Estimated by a model fitted to DFT

We ran ML-estimated DFT-HSE06 on the vacancy-carbon pair (VW–CW) in 2H-tungsten diselenide (remark: shallow levels aren't counted) and found that its (−1/−2) level relative to the valence band maximum is 0.82 eV. When the iron-aluminum pair (Fe_i–Al_i) in wurtzite aluminum nitride is calculated with ML-estimated DFT-HSE06, the pairing energy for Al_i^+1 + Fe_i^0 -> (Al_i–Fe_i)^+1 (energy released on pairing) is 0.94 eV. We ran surrogate DFT-r2SCAN on migration of the tantalum interstitial in 3C-silicon carbide (F-43m) (q=0) and found that its migration barrier is 1.53 eV. When the potassium-vacancy pair (K_i–Va_Si) in alpha-quartz silica is calculated with ML-predicted DFT-HSE06 (remark: shallow levels aren't counted), the (+1/0) level relative to the valence band maximum is 2.05 eV. When Mn on La's site next to interstitial Li in hexagonal La2O3 (P-3m1) is calculated with estimated DFT-HSE06 (remark: shallow levels aren't counted), the acceptor ionization energy (0/−1) is 3.77 eV. When scandium-vacancy-assisted migration of scandium-site molybdenum in bixbyite scandium oxide (Ia-3) (q=-2) is calculated with estimated DFT-r2SCAN, the migration barrier is 3.21 eV. When the oxygen-indium pair (O_i–In_Hf) in monoclinic HZO (HfZrO4) (Pc) (an ordered alloy) is calculated with ML-estimated DFT-HSE06, the pairing energy for neutral defects (energy released on pairing) is 0.66 eV. We ran ML-DFT-r2SCAN on migration of the titanium interstitial in zinc-blende gallium antimonide (F-43m) (q=+1) and found that its migration barrier is 1.38 eV. When the chromium-chromium pair (Cr_i–Cr_i) in h-boron nitride is calculated with ML-estimated DFT-HSE06, the pairing energy for Cr_i^-1 + Cr_i^0 -> (Cr_i–Cr_i)^-1 (energy released on pairing) is 1.85 eV. When the oxygen-beryllium pair (ON–BeSi) in beta-silicon nitride (P63/m) is calculated with estimated DFT-HSE06, the pairing energy for p-type limit, EF = Ev (energy released on pairing) is 1.08 eV. When As on Si's site next to S on Si's site in zinc-blende SiGe (F-43m) (an ordered alloy) is calculated with ML-estimated DFT-HSE06, the pairing energy for neutral defects (energy released on pairing) is 0.31 eV. We ran surrogate DFT-HSE06 on the scandium-gallium pair (ScSi–GaSi) in sinoite (disilicon dinitride oxide) (remark: shallow levels aren't counted) and found that its acceptor ionization energy (0/−1) is 0.95 eV.